Surrogate-model predictions

* Cmcm YGe3(010) on P-6m2 ZrTe(10-11): ML-r2SCAN+rVV10 separation work 2.42 J/m²
* Fm-3m TaN(100) on P42/mnm ZnSb2O6(100): ML-r2SCAN+rVV10 (remark: this method failed a lab check: work of separation) separation work 3.28 J/m²